Crystal & Space group & Method & Effective mass of holes in the c direction [m₀] \\
\hline
tetragonal Cd$_2$GeSiP$_4$ & I-4 & ML-r2SCAN & 0.3 \\